Estimates, from a fitted model

compound | ML-estimated volume per atom [Å³]
Pr$_3$CrO$_6$Cl$_3$: 16.7
Sc6PbCl14: 26
tetragonal BaRh$_2$Pd$_2$ (I4/mmm): 19.0
orthorhombic Ge$_3$H$_{14}$C$_6$Cs$_2$O$_6$ (P2$_1$2$_1$2): 12.6
SrCu$_2$Ge$_2$O$_7$: 13.3
TbSiNi$_3$: 14.2
AlIn7Sb8: 33
SiPdS$_3$: 21